Machine-learning estimates, not calculations

Within ML-r²SCAN+rVV10, TaNi₂(110) grown on TmMg(100) is found to have an ideal work of separation of 3.52 J/m².
Within ML-r²SCAN+rVV10, Au(111) grown on VN(100) is found to have an ideal work of separation of 1.38 J/m².
Within ML-r²SCAN+rVV10, LaCu₂(101̄1) grown on ZnAl₂Se₄(100) (remark: this method failed a lab check: work of separation) is found to have an ideal work of separation of 1.01 J/m².
Pnma LaRhO3(110) on R-3c InF3(01-12) was studied in ML-r²SCAN+rVV10, where its ideal work of separation equals 1.3 J/m².
HoHg(110) grown on Ho(101̄0) was studied in ML-r²SCAN+rVV10, where its ideal work of separation equals 2.08 J/m².
P63mc ZnO(11-20) on F-43m CuBr(110) was studied in ML-r²SCAN+rVV10, where its ideal work of separation equals 0.64 J/m².
RbGeI₃(110) grown on AlInAs₂(112) [zincblende (110)] was studied in ML-r²SCAN+rVV10, where its ideal work of separation equals 0.32 J/m².
Within ML-r²SCAN+rVV10, TiTc(110) grown on Ag₂ZnSnS₄(001) (remark: this method failed a lab check: work of separation) is found to have an ideal work of separation of 2.88 J/m².
Pm-3m TlCl(100) on Pm-3m CsPbF3(100) was studied in ML-r²SCAN+rVV10, where its ideal work of separation equals 0.29 J/m².
Within ML-r²SCAN+rVV10, Zr₅Te₄(100) grown on Co₂MnGe(111) is found to have an ideal work of separation of 2.32 J/m².
LaRu₂(111) grown on Mg₃Sb₂(0001) was studied in ML-r²SCAN+rVV10 (remark: this method failed a lab check: work of separation), where its ideal work of separation equals 2.22 J/m².
Within ML-r²SCAN+rVV10, I4/mmm Pt2Si(101) on Pm-3m KZnF3(110) (remark: this method failed a lab check: work of separation) is found to have an ideal work of separation of 0.52 J/m².
P63/mmc CuS(0001) on Fm-3m KBr(100) was studied in ML-r²SCAN+rVV10 (remark: this method failed a lab check: work of separation), where its ideal work of separation equals 0.37 J/m².
Ir(111) deposited on AlF₃(011̄2) was studied in ML-r²SCAN+rVV10 (remark: this method failed a lab check: a work of adhesion's change between two substrates), where its ideal work of separation equals 0.35 J/m².
Within ML-r²SCAN+rVV10, P-6m2 LiPd(10-10) on P4/nmm Bi2OS2(001) (remark: this method failed a lab check: work of separation) is found to have an ideal work of separation of 1.33 J/m².
Cmcm ZrSi2(010) on I-42m Cu2ZnGeS4(001) was studied in ML-r²SCAN+rVV10 (remark: this method failed a lab check: work of separation), where its ideal work of separation equals 2.04 J/m².
Pm-3m ErMg(100) on Pm-3m Ni3Si(100) was studied in ML-r²SCAN+rVV10, where its ideal work of separation equals 3.88 J/m².
MgPd(110) grown on Ta(100) was studied in ML-r²SCAN+rVV10, where its ideal work of separation equals 3.14 J/m².
Ni(111) grown on SiO₂(001) (I4̄2d) was studied in ML-r²SCAN+rVV10 (remark: this method failed a lab check: work of separation), where its ideal work of separation equals 1.81 J/m².
Y₂C(101̄4) grown on RbDyO₂(101̄4) was studied in ML-r²SCAN+rVV10 (remark: this method failed a lab check: work of separation), where its ideal work of separation equals 1.94 J/m².
Pt₂Si(100) grown on BaNb₂O₆(001) was studied in ML-r²SCAN+rVV10 (remark: this method failed a lab check: work of separation), where its ideal work of separation equals 1.05 J/m².
Within ML-r²SCAN+rVV10, Ta(100) grown on TlInTe₂(110) (remark: this method failed a lab check: work of separation) is found to have an ideal work of separation of 2.4 J/m².
Te(101̄0) grown on Ga₄GeO₈(001) was studied in ML-r²SCAN+rVV10, where its ideal work of separation equals 0.37 J/m².
RuO₂(100) grown on Rb₂ZnCl₄(010) was studied in ML-r²SCAN+rVV10 (remark: this method failed a lab check: work of separation), where its ideal work of separation equals 0.57 J/m².
Immm V3B4(112) on Pnma NiSi(001) was studied in ML-r²SCAN+rVV10, where its ideal work of separation equals 3.28 J/m².
Th(100) grown on Ni₂Si(100) was studied in ML-r²SCAN+rVV10, where its ideal work of separation equals 3.99 J/m².
Within ML-r²SCAN+rVV10, Hf₃Si₂(110) grown on Zr₂InN(101̄0) is found to have an ideal work of separation of 2.21 J/m².
Au(100) grown on InP(110) was studied in ML-r²SCAN+rVV10 (remark: this method failed a lab check: work of separation), where its ideal work of separation equals 1.52 J/m².
Fm-3m PtIn2(111) on Im-3m W(111) was studied in ML-r²SCAN+rVV10, where its ideal work of separation equals 3.94 J/m².
Fm-3m TiN(100) on Fm-3m Pb(111) was studied in ML-r²SCAN+rVV10, where its ideal work of separation equals 0.83 J/m².
TiAl(101) deposited on SrO-ended SrTiO₃(001) was studied in ML-r²SCAN+rVV10 (remark: this method failed a lab check: a work of adhesion's change between two substrates), where its ideal work of separation equals 0.98 J/m².
Within ML-r²SCAN+rVV10, Pnma SrCO3(100) on Pnma Sr2Sn(001) is found to have an ideal work of separation of 1.12 J/m².